A fitted model's guesses for real and hypothetical materials (not calculations).

Calculations on Li4CoTc8SO22 in C2/m with ML-r2SCAN+U yield a maximum on-site magnetic moment of 2.5 μ_B. With ML-DFT (r2SCAN), we obtain for Na2GeO3 in Cmc2_1 (at 300 K) a lattice thermal conductivity κ_L for 100 nm grains of 3.8 W/mK. With ML-DFT (r2SCAN), we obtain for Fe3IrB4 in Amm2 a bare Drude plasma energy of 3.2 eV. Calculations on ZrIrCuSi in F-43m with ML-DFT (r2SCAN) yield a v_t of 1.5 km/s. Calculations on AmAlBr6 in C2 with ML-r2SCAN+rVV10 shifted to the HSE06 gap yield a n(589 nm) of 1.9. With ML-DFT (r2SCAN), we obtain for Sc2Rh4Ge3Sb in P-4m2 a reflectivity for light of wavelength 450 nm of 47 %. Calculations on GaAg2Sn3 in Pbca with ML-DFT (r2SCAN) yield an E-modulus of 46 GPa. Calculations on Mg3Co2Zn in Fd-3m with ML-r2SCAN+rVV10 yield an ε″(633 nm) of 23. With ML-DFT (r2SCAN), we obtain for Sc6ZnSb2 in P-62m a cohesive energy with SOC of 4.1 eV/atom. Calculations on RhPd4Y in C2/m with ML-DFT (r2SCAN) yield an imaginary part of the interband dielectric function at 3 eV of 13. With ML-r2SCAN+rVV10, we obtain for Immm LiC(011) on a Fm-3m CdF2(111) substrate, fit 3 a shortest distance across the interface of 1.8 angstrom. Calculations on Mn3Co4P in R-3m with ML-DFT (r2SCAN) yield a density of states at the Fermi level of 0.44 per eV per atom. Calculations on Y5Ir in P4/mmm with ML-DFT (r2SCAN) yield a Ranganathan–Ostoja-Starzewski anisotropy index of 0.5. Calculations on PaGa5Au3 in R3 with ML-DFT (r2SCAN) yield an imaginary part of the interband dielectric function at 2 eV of 31. With ML-DFT (r2SCAN), we obtain for Ni3CuGa3Ge2 in P-62m an imaginary part of the interband dielectric function at 0.75 eV of 40. Calculations on Ti5Mn2NiSe10S4 in P-3m1 with ML-r2SCAN+rVV10 yield a magnetic moment per atom of 0.27 Bohr magnetons per atom. Calculations on Cs3FeCl5 in R-3m with ML-r2SCAN+U+rVV10 shifted to the HSE06 gap yield a c-axis refractive index at 589 nm of 1.7. Calculations on glassy HfLaAlScOx (Hf:La:Al:Sc = 47:18:18:17) with ML-r2SCAN with HSE06's shift (remark: a learned potential made the glass; this method failed a lab check) yield a n at 633 nm of 2.02. With ML-DFT (r2SCAN), we obtain for SrFePdY5 in Imm2 a mass density of 4.9 g cm⁻³. Calculations on Zn2HfO4 in C2/m (at 300 K) with ML-DFT (r2SCAN) yield a specific-heat-weighted anharmonic phonon linewidth in percent of frequency of 2.1. With ML-r2SCAN, against HSE06's band edges, we obtain for the point defect Cu_i in yttrium gallium garnet (Y3Ga5O12) a depth of the deepest CTL from the closest band edge of 1.9 eV. Calculations on CaAu2F12 in C2 with ML-r2SCAN+rVV10 and r2SCAN yield a magnitude of the hydrostatic piezoelectric strain constant of 0.7 pC/N. With ML-r2SCAN+SOC, we obtain for SrSn(PO4)2 in P-1 a spin-splitting coefficient α_VB of 0.000 eV Å. Calculations on InAl2As3 in Imm2 with ML-DFT (r2SCAN) yield a speed of longitudinal sound waves of 5.3 km/s. Calculations on BaCa2GaO4F(100) in I4/mcm with ML-DFT (r2SCAN) yield an estimated energy gap at the surface of 3.8 eV. With ML-DFT (r2SCAN), we obtain for Li10Ca4O9 in P4_2/nmc a hole eff. mass (ab plane) of 3.1 m₀. Calculations on Ca6IrPd in C2/m with ML-r2SCAN+rVV10 yield a v_t of 2.0 km/s. With ML-DFT (r2SCAN), we obtain for SrMgZn2V2 in P-3m1 a speed of longitudinal sound waves of 4.7 km/s. With ML-r2SCAN+SOC, we obtain for AuSe2Cl2 in P-1 a coefficient α of the linear-in-k spin splitting in the conduction band of 0.000 eV Å. Calculations on La5HfSn2 in C2/m with ML-DFT (r2SCAN) yield a reflectivity for light of wavelength 650 nm of 58 %. Calculations on Nb5Ge3Sb in P63/mcm with ML-DFT (r2SCAN) yield a bandwidth of hyperbolic dispersion of 0.00 eV. With ML-r2SCAN+rVV10, we obtain for B12H8F3N3O in P-1 an energy separation ΔE to the next valence band of 0.03 eV.